# ML estimates for known or invented materials

Sr2Bi2Te3O11 (space group P2_1/c) / ML-r2SCAN / bulk modulus 39 GPa
Ta2Ag9Sb3S18 (space group R3c) / ML-r2SCAN / bulk modulus 28 GPa
ordered KTe0.5Se1.5 (space group P2_13) / ML-r²SCAN+rVV10 / bulk modulus 15 GPa
ScTcZn4 (space group F-43m) / ML-r2SCAN / bulk modulus 133 GPa
BaUTl2CrO8 (space group Pm) / ML-r2SCAN / bulk modulus 69 GPa
CdGa2O4 (space group P2_1/c) / ML-r2SCAN / bulk modulus 95 GPa
Y2Rh2Cu (space group Immm) / ML-PBEsol / bulk modulus 121 GPa
Sr2Mn3AlSnO10 (space group P-1) / ML-r²SCAN+U / bulk modulus 112 GPa